formula  space group  method  predicted E_gap [eV]
monoclinic C7H4Ag3O5P  P2_1/c  ML-HSE  3.1